Estimates, from a fitted model

Columns: ML-estimated static dielectric constant; ML-estimated formation energy [eV/atom]; ML-estimated Young's modulus [GPa]
Ca2Hf2NiO7 = 20.5 -3.25 205
In0.75Al0.25VO4 = 9.2 -2.33 118
Ba2O12Pd4Pt = 11.4 -1.16 111
CaIF = 8.3 -3.03 36.2
Li2FeSb3I9Br4 = 14.1 -0.62 18.6
In6CrO12 = 27.9 -1.84 157
S5SeZn6 = 8.6 -1.03 86
Zn0.04Cd0.96Sb2 = 25.3 -0.04 42.9
ClLaO4Te = 11.1 -2.27 84
Ba4Mg3O30Pd4Ta6 = 19.1 -2.60 180
Ba3Br3I11Si2 = 7.3 -1.33 17.2
NbO6SiY = 16.7 -3.32 186
GeHgO6Te [P312] = 12.1 -1.28 113
Mg2Mn3O8 = 11.7 -2.30 202
NbO6ScSi = 18.9 -3.29 223
P0.16H8Mo4N1.84O13 = 7.1 -1.41 44.3
LaO4ScSr = 23.9 -3.69 174
NaLiMoO4 = 6.1 -2.23 69
Ba2LaO6Ta = 39.7 -3.41 126
Br3NaO8 = 7.7 -0.29 33.7
CeLaO6Ta = 26.1 -3.59 166
Sr3Li4Se2O9 = 9.4 -2.31 85
BPSe4 = 7.4 -0.21 24.0
Hf0.9Y0.1O1.943 = 23.7 -3.86 236
B5O19SrTmY6 = 12.4 -3.53 163
Ca0.42La0.58SnO3 = 19.5 -2.74 186
HoNaS8W2 = 11.5 -1.01 41.4
CrO4Sn [I41/a] = 19.7 -1.99 234
BrCl4EuFe = 6.9 -1.75 27.7
As2La4MgO12Ru = 16.4 -2.80 140
Hf0.1Zr0.9F3 = 7.5 -3.66 71
LuO3Sm = 23.1 -3.85 197